A fitted model's guesses for materials that may not exist (not first-principles results)

With ML-r²SCAN, we obtain for Ti$_{2}$NbSnN (space group Cmcm) a shear modulus of elasticity of 58 GPa. Calculations on FeNi4GaS2 (space group P63/m) with ML-r²SCAN yield a shear modulus of elasticity of 42.0 GPa. Calculations on GdNi$_{2}$B$_{2}$C (space group I4/mmm) with ML-r²SCAN yield a shear modulus of elasticity of 81 GPa. Calculations on Sm$_{2}$(SiN$_{2}$)$_{3}$ (space group C2/m) with ML-r²SCAN+rVV10 yield a shear modulus of elasticity of 94 GPa.